| formula | space group | case | theory | remark | result |
|---|---|---|---|---|---|
| rhombohedral AlNa4NH4 | R3m | N(i) | ML-r²SCAN with HSE06 band edges | further charges may be stable | donor level (1+/0) above Ev 1.53 eV |
| triclinic RuMnC4SeO7 | P-1 | - | ML-r²SCAN+rVV10 | - | hole effective mass 9.3 m_e |
| trigonal ZnAu3Ti2 | P-3m1 | - | ML-r²SCAN | - | bulk modulus K 143 GPa |
| hexagonal Cr6YP4 | P-6m2 | - | ML-r²SCAN | - | bulk modulus K 103 GPa |
| rhombohedral DyTlTe2 | R-3m | - | ML-r²SCAN and r²SCAN+rVV10 | - | electronic contribution to the dielectric constant 9.0 |
| Y2Au contact on aluminum antimonide (110) | - | - | ML-r²SCAN | - | specific interfacial energy -0.48 J/m² |
| monoclinic Bi3LaAs4H4O14 | C2/m | (11-1) facet | ML-r²SCAN | - | ionization potential (IP) 6.10 eV |
| Li2Al3Cu4Te6S3 | P2221 | (110) surface | ML-r²SCAN+rVV10 | - | surface formation energy 0.50 J/m² |
| trigonal Y7SnGe8Rh14N14 | P321 | neutral V(Y), Y-rich growth conditions | ML-r²SCAN | - | formation energy E_f 5.99 eV |
| P63/mmc Ti(0001) on I-42m Cu2ZnGeSe4(001) | - | - | ML-r²SCAN+rVV10 | this method failed a lab check | ideal work of separation 3.12 J/m² |
| triclinic MgSO4·5H2O | P-1 | - | ML-r²SCAN and r²SCAN+rVV10 | - | static relative permittivity 5.01 |
| glassy Ta0.87La0.13O2.37 | - | - | ML-r²SCAN | a learned potential made the glass | static dielectric constant ε0 19.4 |
| orthorhombic MnSbAl2 | Cmcm | - | ML-r²SCAN | - | rigidity modulus 33.3 GPa |
| orthorhombic C15H11NO | Cmc21 | - | ML-r²SCAN+rVV10 | - | effective mass of electrons 5.0 m_e |
| monoclinic PtNiAu2O6 | C2/m | - | ML-r²SCAN+U | - | rigidity modulus 37.7 GPa |
| amorphous SiO2–HfO2 dielectric stack incorporating a layer of Th–Zr–O with cation fractions of 75% Th and 25% Zr | - | - | ML-r²SCAN | a learned potential made the glass; this method failed a lab check; the HfO2 is largely crystalline | shift in threshold voltage -0.334 V |
| tetragonal CaAs6P2Pd14Pt5 | I4/mmm | - | ML-r²SCAN | - | predicted E_gap 0.00 eV |
| In0.125Al0.5625Ga0.3125N/AlN on ZnO(0001) | - | - | ML-HSE06 + spin-orbit coupling | this method failed a lab check | valence band offset ΔEv (positive if lower in AlN) 0.19 eV |
| hexagonal Co2As | P63mc | - | ML-PBEsol | - | formation energy from the elements -0.15 eV/atom |
| glassy Hf0.31Al0.31Ti0.19La0.19O1.75 | - | - | ML-r²SCAN+rVV10 | a learned potential made the glass | elastic modulus (E) 123 GPa |
| SrPdNi | P63/mmc | Pd and Sr on each other's sites, charge: 0 | ML-r²SCAN | - | energy cost of swapping two nearby atoms 3.79 eV |
| amorphous Sb75La19Y6 oxide | - | - | ML-HSE06 | a learned potential made the glass | predicted bandgap with tail states 3.84 eV |
| a-SiO2/a-HfO2 interface with B–Mg oxide interlayer (cation ratio 50:50, total cation dose 10.9×10¹⁴ cm⁻²) | - | - | ML-r²SCAN | a learned potential made the glass; this method failed a lab check; the HfO2 is largely crystalline | shift in threshold voltage -0.281 V |
| Li3Th2Cu4 | P63/mmc | - | ML-r²SCAN, quasi-harmonic to first order | - | direction-averaged linear expansion coefficient αL(300 K) computed with the r2SCAN functional 16.9 ppm/K |